Values estimated by a neural network for possibly hypothetical materials:

When Cs2KMnF6 (P4_2/nmc) is calculated with ML-HSE06, the estimated VBM–CBM gap is 3.66 eV. When Cs2KBa2W2O8(AsO4) (P-1) is calculated with ML-HSE06, the estimated VBM–CBM gap is 5.58 eV. We ran ML-HSE06 on Ag6OSe2 (C2/m) and found that its estimated VBM–CBM gap is 0.00 eV. We ran ML-GW (G0W0 from HSE06) on KSmP4O12 (P-6m2) (remark: 4f levels left out) and found that its estimated VBM–CBM gap is 9.49 eV. When Na3Pd9P4S16 (P-4m2) is calculated with ML-HSE06, the estimated VBM–CBM gap is 0.00 eV. We ran ML-HSE06 on SrZn15S16 (P2_1) and found that its estimated VBM–CBM gap is 3.27 eV. We ran ML-HSE06 on GaTlCl6 (R-3m) and found that its estimated VBM–CBM gap is 2.62 eV. We ran ML-HSE06 on MgAl2SnO6 (P1) and found that its estimated VBM–CBM gap is 5.05 eV.